Estimates, from a fitted model

For each compound: ML-estimated atomic volume [Å³]; ML-estimated modulus of rigidity [GPa]
Cu3 Er2 In2: 19.2, 43.5
Se2 Te1: 28, 14.0
H6 Na2 Zr1: 10.5, 27.1
O1 Rh1: 10.9, 63
CoH12CBr11O4: 17.9, 6.4
Ag2 Cs1 S3 Sc1: 24, 19.2
BaCaNbAs2O9: 14.8, 35.8
B1 F1 K1 O4 P1: 12.8, 27.3
Mn1 Pt2 Sn1 (Fm-3m, no. 225): 16.3, 37.5
Ba1 Si4 Ti2: 18.7, 61
SrGe0.94Si0.06P2O8: 12.1, 55
AlAsGd4S9: 22, 31.1
ZrPSe: 18.9, 61
Ir1 Ni1 O6 Sr2: 12.2, 41.0
Cu2 In1 O6 Zr1: 11.5, 62
H8 O3 Os6 W1: 9.0, 74